* (101̄1) Sr₂Cd₂Sb₂O surface (P6₃/mmc, no. 194), from the bulk band edges: ML-HSE ionization potential 3.51 eV
* AlNF (Cmcm, no. 63): ML-r²SCAN mean electron effective mass 0.68 electron masses
* film of trigonal TiTe₂(0001) on tetragonal InGaP₂(100) [zincblende (110)]: ML-r2SCAN+rVV10 with HSE06 band edges (remark: this method failed a lab check) electron barrier 1.29 eV
* CdCaCuF₆ (P3̄1c, no. 163): ML-r²SCAN hole mass 25.4 m_e
* (150) ordered MgZr₀.₂Ti₀.₈O₃ surface (Cmm2, no. 35): ML-r²SCAN ionization potential 6.64 eV
* interface between Ir₂Si and Ga₂AsSb(001): ML-r2SCAN with HSE06 band edges (remark: this method failed a lab check) electron barrier 0.18 eV
* La₄Ta₃Cu₃NiIr (Amm2, no. 38): ML-r²SCAN bulk modulus 88 GPa
* (0001) CsIr₄Al₃Si surface (P31m, no. 157): ML-r2SCAN+rVV10 surface energy 0.20 J/m²